Predictions of a model fitted to DFT for materials that may not exist

Calculations on the V₂AlC/InAs (110) contact with ML-r2SCAN with HSE06 band edges (remark: this method failed a lab check) yield an n-type Schottky barrier of -0.60 eV.